{"compound": "AgLaTeS", "space_group": "Cmm2, #35", "method": "ML-r2SCAN+SOC", "conduction spin splitting coefficient α [eV Å]": 0.1197}